ML estimates

- BC₃Ga₃ (P6₃/mmc, hexagonal), (101̄0) face: ML-r2SCAN E_vac − E_VBM 4.64 eV
- BaMn₂Bi₂ intermetallic (P3̄m1, trigonal), (101̄1) face: ML-r2SCAN E_vac − E_VBM 3.73 eV
- K7Pd6Se12I (R3m), (11-20) surface: ML-r²SCAN+rVV10 E_vac − E_VBM 3.98 eV
- strontium magnesium cadmium phosphide (SrMgCdP₂) (C2/m, monoclinic), (010) face: ML-PBEsol E_vac − E_VBM 3.97 eV
- yttrium cobalt oxide (YCoO₃) (R3̄, rhombohedral), (0001) face: ML-r²SCAN+U+rVV10 E_vac − E_VBM 4.17 eV
- HNdNiO₂P (I4̄, tetragonal), (100) face: ML-r2SCAN (remark: 4f levels left out) E_vac − E_VBM 4.25 eV
- MgVO3Cl (Pnma), (100) surface: ML-r²SCAN+rVV10 E_vac − E_VBM 8.44 eV
- CdGeK₂S₄ (I4̄2m, tetragonal), (001) face: ML-r²SCAN+rVV10 E_vac − E_VBM 4.53 eV
- gallium sulfide (Ga₆S₇) (P2₁/m, monoclinic), (111) face: ML-r2SCAN E_vac − E_VBM 5.60 eV
- LuO₁₂P₃W (R3c, rhombohedral), (112̄0) face: ML-r2SCAN E_vac − E_VBM 8.24 eV
- ClLaLiO₅YZr (P4/nmm, tetragonal), (001) face: ML-r²SCAN+rVV10 E_vac − E_VBM 7.24 eV
- bismuth mercury telluride (Bi₂HgTe₄) (R3̄m, rhombohedral), (0001) face: ML-r2SCAN E_vac − E_VBM 5.43 eV
- cerium hafnium nitride (CeHf₂N₄) (Cmcm, orthorhombic), (130) face: ML-r²SCAN+rVV10 E_vac − E_VBM 3.59 eV
- K3La2AcTe6 (C2/m), (40-1) surface: ML-r²SCAN+rVV10 E_vac − E_VBM 4.77 eV
- C₂₂H₂₄Eu₂O₁₆ (P1̄, triclinic), (011) face: ML-r2SCAN E_vac − E_VBM 6.68 eV
- strontium cobalt neptunium oxide (Sr₂CoNpO₆) (P2₁/c, monoclinic), (120) face: ML-r²SCAN+U E_vac − E_VBM 5.15 eV
- lutetium niobium aluminum oxide (LuNb₅Al₆O₁₈) (P2₁/c, monoclinic), (102̄) face: ML-r2SCAN E_vac − E_VBM 4.20 eV
- BaBiO₆SbSr (P1̄, triclinic), (001) face: ML-r²SCAN+rVV10 E_vac − E_VBM 4.08 eV
- strontium silver oxide (SrAg₂O₂) (I4₁/amd, tetragonal), (100) face: ML-r2SCAN E_vac − E_VBM 4.26 eV
- CaAl2Se4 (Cccm), (011) surface: ML-r2SCAN E_vac − E_VBM 6.60 eV
- sodium lithium manganese oxide (NaLiMn₂O₈) (P6̄2m, hexagonal), (101̄0) face: ML-r2SCAN E_vac − E_VBM 7.82 eV
- indium aluminum sulfide (InAlS₃) (Cc, monoclinic), (010) face: ML-r²SCAN+rVV10 E_vac − E_VBM 6.42 eV
- silver scandium hafnium sulfide (AgSc₉Hf₅S₂₄) (P2/m, monoclinic), (001) face: ML-r²SCAN+rVV10 E_vac − E_VBM 6.07 eV
- Ba4AsBr5 (C2/m), (001) surface: ML-r2SCAN E_vac − E_VBM 4.41 eV